At the ML-r2SCAN+U level, ZnPd$_{2}$F$_{6}$ [Pnnm, No. 58] shows an estimated least direct gap of 2.03 eV.
According to ML-HSE, Rb$_{4}$NdSm$_{3}$S$_{8}$ [P6$_{3}$mc, No. 186] (remark: 4f levels left out) has an estimated least direct gap of 3.28 eV.
According to ML-HSE, Rb$_{2}$CuF$_{5}$ [P4/mmm, No. 123] has an estimated least direct gap of 3.33 eV.
At the ML-HSE level, Cd2PSe [Cmmm] shows an estimated least direct gap of 1.25 eV.
According to ML-HSE, Gd(SH)S [R$\bar{3}$m, No. 166] has an estimated least direct gap of 3.45 eV.
At the ML-r²SCAN level, Rb$_{2}$K$_{2}$TeO$_{5}$ [P4$_{2}$/mnm, No. 136] shows an estimated least direct gap of 2.61 eV.
At the ML-HSE level, Ag2CdSnTe3S [Cm] shows an estimated least direct gap of 0.71 eV.
At the ML-r²SCAN level, Ag$_{4}$TiSe$_{4}$ [I$\bar{4}$2m, No. 121] shows an estimated least direct gap of 1.64 eV.
According to ML-r2SCAN+U+rVV10, Cs$_{3}$Tl$_{2}$Br$_{9}$ [P6$_{3}$/mmc, No. 194] has an estimated least direct gap of 1.50 eV.
According to ML-GW (G0W0 from r2SCAN), CsK$_{2}$BO$_{3}$ [Cmcm, No. 63] has an estimated least direct gap of 5.91 eV.
At the ML-HSE level, Na$_{3}$PtIn$_{3}$Br$_{8}$ [P1, No. 1] shows an estimated least direct gap of 1.89 eV.
At the ML-HSE level, SrMgTi$_{2}$O$_{6}$ [C2/c, No. 15] shows an estimated least direct gap of 5.60 eV.
According to ML-HSE, NaNbMgPtO$_{6}$ [R3, No. 146] has an estimated least direct gap of 3.51 eV.
At the ML-HSE level, LaBe3P3 [Pnma] shows an estimated least direct gap of 0.79 eV.
At the ML-HSE level, Li$_{6}$Cu$_{2}$GeO$_{7}$ [P1, No. 1] shows an estimated least direct gap of 3.85 eV.
According to ML-HSE, Sr$_{3}$In$_{2}$WO$_{9}$ [P$\bar{3}$m1, No. 164] has an estimated least direct gap of 3.96 eV.